compound & space group & system & functional & remark & result \\
\hline
CoRhTe6 & R-3 & - & ML-HSE06 hybrid DFT & - & predicted band gap 0.00 eV \\
IrLaZnBiO6 & Pc & - & ML-r2SCAN meta-GGA & - & shear modulus 49 GPa \\
face-centered tetragonal In & - & dilute Se solute & ML-r2SCAN meta-GGA & - & heat of solution from its element -0.08 eV \\
GaCr5Se8 & C2/m & - & ML-r2SCAN meta-GGA & - & hole mass 1.22 m_e \\
a-Hf24.1Al11.4Mg6.8O28.8N28.8 & - & - & ML-r2SCAN+rVV10 & a learned potential made the glass & density 7.61 g/cm³ \\
aluminum nitride (11-20) with a platinum diselenide (0001) overlayer & - & - & ML-r2SCAN+rVV10 with HSE06 band edges & this method failed a lab check & electron barrier 3.79 eV \\
BaCdSiTe4(111) & P4/nbm & - & ML-r2SCAN+rVV10 & - & surface energy 0.40 J/m² \\
Hf6TaNb3C9 & Amm2 & - & ML-r2SCAN meta-GGA & - & bulk modulus 259 GPa \\
TiPt6Sb & P4/mmm & - & ML-r2SCAN meta-GGA & - & plasma frequency 2.92 eV \\
junction between β-(Al0.375Ga0.625)2O3 and β-AlIn0.5Ga0.5O3 (substrate: β-Ga2O3(010)) & - & - & an ML model of a dielectric-dependent hybrid + SOC & this method failed a lab check & electron barrier from the first layer into the second -0.74 eV \\
V3Sb on 3C-SiC(001) & - & - & ML-r2SCAN meta-GGA & - & interface energy 2.21 J/m² \\
ZrMo2O8 & P-31c & - & ML-HSE06 hybrid DFT & - & predicted band gap 4.59 eV \\
Sr3Sb3Ga8 & Immm & - & ML-r2SCAN meta-GGA & - & predicted band gap 0.00 eV \\
Ba2TiSe4 & I4/mmm & - & ML-r2SCAN meta-GGA & - & resistivity at 300 K 96 μΩ cm \\
Mg2OsTcO6 & R3 & - & ML-r2SCAN meta-GGA & - & plasma frequency 0.92 eV \\
Ti3V3N & Fd-3m & - & ML-r2SCAN+rVV10 & - & formation energy -0.60 eV per atom \\
KNaPO3F·H2O & P21/c & - & ML-r2SCAN meta-GGA & - & mean electron effective mass 0.53 electron masses \\
Cu2MgSiS4 & I-42m & Si vacancy, in the growth that favours it most & ML-r2SCAN with HSE06 band edges & further charges may be stable & formation energy with Fermi level in mid gap 3.47 eV \\
K3AgO2 & Ibam & (121) surface & an ML model of the study of adsorption in HSE06 (starting from r2SCAN's structures) & - & adsorption energy of OH by HSE06 0.14 eV \\
Li3AgHf2Se6 & C2/m & - & ML-r2SCAN meta-GGA & - & hole mass 0.55 m_e \\
CaAlCrO4 & P-1 & - & ML-r2SCAN+U & - & shear modulus 82 GPa \\
CaRhZn & P4/nmm & - & ML-r2SCAN meta-GGA & - & plasma frequency 3.70 eV \\
Ti3Zn11 & Cmmm & - & ML-r2SCAN meta-GGA & - & bulk modulus 107 GPa \\
Ta4Os & R-3m & - & ML-r2SCAN meta-GGA & - & formation energy -0.27 eV per atom \\
Fm-3m Pt(100) on P42/mnm SnO2(100), fit 3 & - & - & ML-r2SCAN+rVV10 with HSE06 band edges & this method failed a lab check & electron barrier 0.25 eV \\
Tb2Ge2O7 & R3 & - & ML-r2SCAN meta-GGA & - & mean lattice thermal conductivity with one isotope of each element at 300 K by the Boltzmann equation in r2SCAN 2.74 W/(m K) \\
ZrSbH & P-6m2 & - & ML-optB86b-vdW & - & formation energy -0.71 eV per atom \\
In2HfN3 & P-3m1 & - & ML-r2SCAN meta-GGA & - & resistivity at 300 K 40.9 μΩ cm \\
TaC on Ga2AsSb(110) & - & - & ML-r2SCAN with HSE06 band edges & this method failed a lab check & electron barrier -0.03 eV \\
strontium molybdate (112) (scheelite structure)–vanadium(110) interface & - & - & ML-r2SCAN+rVV10 with HSE06 band edges & - & electron barrier 0.73 eV \\
Cu9GaAl2 & P4/mmm & - & ML-r2SCAN meta-GGA & - & shear modulus 50 GPa \\
NaPuSn2Cl8 & P-1 & - & ML-r2SCAN+rVV10 & - & formation energy -1.74 eV per atom \\